Q: What does ML-r2SCAN+rVV10 with HSE06 band edges give for an As vacancy defect in HgAsP (P41212) (in the growth that favours it most) (remark: further charges may be stable)?
A: The formation energy with Fermi level in mid gap is 1.4 eV.

Q: What does an ML model of the study of a defect (r2SCAN, against HSE06's band edges) give for an Al interstitial defect in ordered Ba0.5Sr0.5O (R-3m) (remark: further charges may be stable)?
A: The defect's formation energy in mid-gap, under the growth that favours it is -0.9 eV.

Task: estimate the ML-r2SCAN with HSE06 band edges result for In on the Ti site in TiMgO3 (R3c) (in the growth that favours it most) (remark: further charges may be stable).
Answer: formation energy with Fermi level in mid gap 0.8 eV

Task: estimate the ML-r2SCAN with HSE06 band edges result for N on the O site in Mg3TeO6 (R-3) (in the growth that favours it most) (remark: further charges may be stable).
Answer: formation energy with Fermi level in mid gap 4.4 eV

Task: estimate the ML-r2SCAN+rVV10 with HSE06 band edges result for Fe on the In site in ordered AgInTe1.5S0.5 (C2) (in the growth that favours it most) (remark: further charges may be stable).
Answer: formation energy with Fermi level in mid gap 0.6 eV

Task: estimate the ML-r2SCAN with HSE06 band edges result for a Te vacancy defect in ordered Hg0.5Zn0.5Te (Pmn21) (in the growth that favours it most) (remark: further charges may be stable).
Answer: formation energy with Fermi level in mid gap 1.3 eV

Q: What does ML-r2SCAN with HSE06 band edges give for a H interstitial defect in CuLaS2 (P21/c) (in the growth that favours it most) (remark: further charges may be stable)?
A: The formation energy with Fermi level in mid gap is 1.7 eV.

Task: estimate the ML model of the study of a defect (r2SCAN, against HSE06's band edges) result for a H interstitial defect in Be4Po3Se (Pmn21) (remark: further charges may be stable).
Answer: defect's formation energy in mid-gap, under the growth that favours it 1.1 eV

Q: What does an ML model of the study of a defect (r2SCAN+rVV10, against HSE06's band edges, with one trapped carrier's self-interaction removed) give for Al on the Si site in Be2SiS2Br4 (Fdd2) (remark: further charges may be stable)?
A: The defect's formation energy in mid-gap, under the growth that favours it is 0.4 eV.

Q: What does ML-r2SCAN+rVV10 with HSE06 band edges give for In on Al's site in Cu2InAlTe4 (P-1) (in the growth that favours it most) (remark: further charges may be stable)?
A: The formation energy with Fermi level in mid gap is 0.1 eV.

Q: What does ML-r2SCAN with HSE06 band edges give for the O self-interstitial in Nb2Bi4O11 (P-1) (in the growth that favours it most) (remark: further charges may be stable)?
A: The formation energy with Fermi level in mid gap is 1.0 eV.

Task: estimate the ML-r2SCAN+rVV10 with HSE06 band edges result for a Sb vacancy defect in Ba3SbN (P63/mmc) (in the growth that favours it most) (remark: further charges may be stable).
Answer: formation energy with Fermi level in mid gap 0.1 eV

Task: estimate the ML-r2SCAN with HSE06 band edges result for N on the O site in VAl2PO8 (P2) (in the growth that favours it most) (remark: further charges may be stable).
Answer: formation energy with Fermi level in mid gap 4.2 eV

Q: What does ML-r2SCAN with HSE06 band edges give for Fe on the Cu site in GaCuTeS (I212121) (in the growth that favours it most) (remark: further charges may be stable)?
A: The formation energy with Fermi level in mid gap is 0.5 eV.

Task: estimate the ML-r2SCAN with HSE06 band edges result for the Sn self-interstitial in SnGd2O5 (Pbam) (in the growth that favours it most) (remark: further charges may be stable).
Answer: formation energy with Fermi level in mid gap 2.8 eV

Q: What does an ML model of the study of a defect (r2SCAN, against HSE06's band edges, with one trapped carrier's self-interaction removed) give for Sc on Gd's site in GdScAl2O6 (Pmc21) (remark: further charges may be stable)?
A: The defect's formation energy in mid-gap, under the growth that favours it is 0.4 eV.

Task: estimate the ML-r2SCAN+rVV10 with HSE06 band edges result for a S-on-Se antisite defect in IrPSeS3 (C2/m) (in the growth that favours it most) (remark: further charges may be stable).
Answer: formation energy with Fermi level in mid gap -0.1 eV

Q: What does ML-r2SCAN with HSE06 band edges give for a W-on-Zn antisite defect in WZn3O6 (R-3) (in the growth that favours it most) (remark: further charges may be stable)?
A: The formation energy with Fermi level in mid gap is -1.9 eV.

Task: estimate the ML-r2SCAN+rVV10 with HSE06 band edges result for Sb on the Te site in ScSiTe3 (P-31m) (in the growth that favours it most) (remark: further charges may be stable).
Answer: formation energy with Fermi level in mid gap 1.5 eV

Q: What does ML-r2SCAN with HSE06 band edges give for Ni on the Sn site in SnCuTb3S7 (P63) (in the growth that favours it most) (remark: further charges may be stable)?
A: The formation energy with Fermi level in mid gap is 1.5 eV.

Task: estimate the ML-r2SCAN with HSE06 band edges result for Zn on the Bi site in TaBi2NaO6 (Pa-3) (in the growth that favours it most) (remark: further charges may be stable).
Answer: formation energy with Fermi level in mid gap 1.0 eV

Task: estimate the ML-r2SCAN+rVV10 with HSE06 band edges result for O on As's site in As (P3121) (in the growth that favours it most) (remark: further charges may be stable).
Answer: formation energy with Fermi level in mid gap 1.7 eV

Task: estimate the ML-r2SCAN+rVV10 with HSE06 band edges result for an As vacancy defect in ordered Ga0.5Al0.5As (R3m) (in the growth that favours it most) (remark: further charges may be stable).
Answer: formation energy with Fermi level in mid gap 2.9 eV

Q: What does an ML model of the study of a defect (r2SCAN, against HSE06's band edges, with one trapped carrier's self-interaction removed) give for In on the Ti site in ordered Ba0.875Sr0.125TiO3 (I4mm) (remark: further charges may be stable)?
A: The defect's formation energy in mid-gap, under the growth that favours it is -0.1 eV.

Q: What does ML-r2SCAN with HSE06 band edges give for Al on the Si site in In2Ca3Si3O12 garnet (in the growth that favours it most) (remark: further charges may be stable)?
A: The formation energy with Fermi level in mid gap is 0.2 eV.

Q: What does ML-r2SCAN with HSE06 band edges give for Mg on Cu's site in LiCuCO3 (P21/c) (in the growth that favours it most) (remark: further charges may be stable)?
A: The formation energy with Fermi level in mid gap is 3.1 eV.

Task: estimate the ML-r2SCAN+rVV10 with HSE06 band edges result for La on As's site in NdAsSe (Pnma) (in the growth that favours it most) (remark: further charges may be stable).
Answer: formation energy with Fermi level in mid gap 2.3 eV

Task: estimate the ML-r2SCAN+rVV10 with HSE06 band edges result for O vacancy in TeO2 (Pbca) (in the growth that favours it most) (remark: further charges may be stable).
Answer: formation energy with Fermi level in mid gap 1.1 eV

Task: estimate the ML model of the study of a defect (r2SCAN+rVV10, against HSE06's band edges) result for F on the Se site in Ag2SiSeS2 (Imm2) (remark: further charges may be stable).
Answer: defect's formation energy in mid-gap, under the growth that favours it 1.3 eV

Q: What does an ML model of the study of a defect (r2SCAN+rVV10, against HSE06's band edges) give for a Pd interstitial defect in Sb2Te3 (C2/m) (remark: further charges may be stable)?
A: The defect's formation energy in mid-gap, under the growth that favours it is 1.0 eV.

Q: What does ML-r2SCAN with HSE06 band edges give for Cl on the O site in ScYO2S (P21/m) (in the growth that favours it most) (remark: further charges may be stable)?
A: The formation energy with Fermi level in mid gap is 0.7 eV.

Q: What does ML-r2SCAN with HSE06 band edges give for a Na vacancy defect in Mg2Na2OS2 (I4/mmm) (in the growth that favours it most) (remark: further charges may be stable)?
A: The formation energy with Fermi level in mid gap is -0.1 eV.